Values estimated by a neural network for materials that may not exist (not calculations):

ML-r2SCAN predicts that Mg2TiIn4 (space group I4/mmm) has a mean interband ε2 from 800 to 2500 nm of 30.4. ML-r2SCAN predicts that orthorhombic NCrSn3 (space group Cmcm, #63) has a mean interband ε2 from 800 to 2500 nm of 41.2. ML-r2SCAN gives orthorhombic Mg2Pt3Al5 (space group Cmc21, #36) a mean interband ε2 from 800 to 2500 nm of 52.4. ML-r2SCAN predicts that ScPd2Zn3 (space group P6/mmm) has a mean interband ε2 from 800 to 2500 nm of 26.9. ML-r2SCAN gives tetragonal Sc8Zn (space group I4/mmm, #139) a mean interband ε2 from 800 to 2500 nm of 39.5. ML-r2SCAN gives tetragonal TiTaMoGa (space group P4mm, #99) a mean interband ε2 from 800 to 2500 nm of 35.9. ML-r2SCAN predicts that tetragonal Mg2Pt6B (space group P4/mmm, #123) has a mean interband ε2 from 800 to 2500 nm of 36.0. ML-r2SCAN gives tetragonal Ni9CuAl2 (space group P4/mmm, #123) a mean interband ε2 from 800 to 2500 nm of 54.4. ML-r2SCAN gives tetragonal Sr2NiInN (space group P4/mmm, #123) a mean interband ε2 from 800 to 2500 nm of 22.6. ML-r2SCAN+rVV10 predicts that monoclinic ScZrTe3 (space group C2/m, #12) has a mean interband ε2 from 800 to 2500 nm of 6.7. ML-r2SCAN+rVV10 predicts that orthorhombic Sr2TiMg (space group Cmcm, #63) has a mean interband ε2 from 800 to 2500 nm of 33.0. ML-r2SCAN predicts that tetragonal ordered LaIn0.5Al3.5 (space group P-4m2, #115) has a mean interband ε2 from 800 to 2500 nm of 44.4. ML-r2SCAN predicts that orthorhombic SrY2ZnCu2Si4Ge2 (space group Fmmm, #69) has a mean interband ε2 from 800 to 2500 nm of 23.8. ML-r2SCAN predicts that rhombohedral Mg2Hf2C (space group R-3m, #166) has a mean interband ε2 from 800 to 2500 nm of 43.1. ML-r2SCAN predicts that trigonal CeZn5Ir12Rh4Au2 (space group P-31m, #162) has a mean interband ε2 from 800 to 2500 nm of 68.3. ML-r2SCAN gives tetragonal Cr6Ga9B6Ru3Rh10 (space group P42/mmc, #131) a mean interband ε2 from 800 to 2500 nm of 30.5. ML-r2SCAN+rVV10 predicts that Sr4Y6Sb3Te3Rh5 (space group C2/m) has a mean interband ε2 from 800 to 2500 nm of 13.9. ML-r2SCAN gives tetragonal Y2Au3Cu4Al (space group P-4m2, #115) a mean interband ε2 from 800 to 2500 nm of 44.1. ML-r2SCAN predicts that monoclinic Ca6Pd2Sn7 (space group C2/m, #12) has a mean interband ε2 from 800 to 2500 nm of 23.6. ML-r2SCAN gives tetragonal Pt12Au3Al (space group P4/mmm, #123) a mean interband ε2 from 800 to 2500 nm of 58.8. ML-r2SCAN predicts that trigonal NbNiAl (space group P-3m1, #164) has a mean interband ε2 from 800 to 2500 nm of 39.8. ML-r2SCAN gives MgPd4Zn3 (space group R-3m) a mean interband ε2 from 800 to 2500 nm of 14.6. ML-r2SCAN gives cubic CuBe13 (space group Fm-3c, #226) a mean interband ε2 from 800 to 2500 nm of 21.9. ML-r2SCAN gives ScCuZn (space group P-62m) a mean interband ε2 from 800 to 2500 nm of 33.1. ML-r2SCAN predicts that monoclinic La2AgZn (space group P21/m, #11) has a mean interband ε2 from 800 to 2500 nm of 46.0. ML-r2SCAN predicts that hexagonal Ti2CrIn (space group P63/mmc, #194) has a mean interband ε2 from 800 to 2500 nm of 26.2. ML-r2SCAN gives rhombohedral Ir7Mo6 (space group R-3m, #166) a mean interband ε2 from 800 to 2500 nm of 73.7. ML-r2SCAN predicts that tetragonal BaNi4Ga8 (space group I4/mmm, #139) has a mean interband ε2 from 800 to 2500 nm of 42.2. ML-r2SCAN gives orthorhombic Nb3Rh3Ir2 (space group Pmmm, #47) a mean interband ε2 from 800 to 2500 nm of 50.5. ML-r2SCAN gives triclinic SrIrGeO (space group P1, #1) a mean interband ε2 from 800 to 2500 nm of 7.4. ML-r2SCAN gives tetragonal Mo14NiZn (space group P4/mmm, #123) a mean interband ε2 from 800 to 2500 nm of 68.4. ML-r2SCAN gives monoclinic Sr3Mg3FeCu4Sn (space group P2, #3) a mean interband ε2 from 800 to 2500 nm of 41.8.